| Compound | Theory | Remark | Ideal work of separation with unrelaxed surfaces [J/m^2] |
|---|---|---|---|
| IrTa on an a-Al₂O₃ substrate | ML-r2SCAN | a learned potential made the glass | 2.88 |